trigonal MoNbPaO6 [P-31c] / ML-r2SCAN+U / electron effective mass: 3 m_0
GeSb2Se6 [Cm] / ML-r2SCAN+rVV10 / electron effective mass: 0.4 m_0
monoclinic C6H10F2Ag2N2O2 [P2] / ML-r2SCAN+rVV10 / electron effective mass: 1.7 m_0
SmOF [Pnma] / ML-DFT-r2SCAN / electron effective mass: 1.3 m_0
rhombohedral Li3GdF6 [R-3c] / ML-DFT-r2SCAN / electron effective mass: 39 m_0
orthorhombic SbSeO4F3 [P212121] / ML-r2SCAN+rVV10 / electron effective mass: 0.7 m_0
monoclinic Pb4AgNa2K4Cl15 [P21/m] / ML-r2SCAN+rVV10 / electron effective mass: 1.1 m_0
LiYMg2Cd4Te8 [P-3m1] / ML-r2SCAN+rVV10 / electron effective mass: 0.3 m_0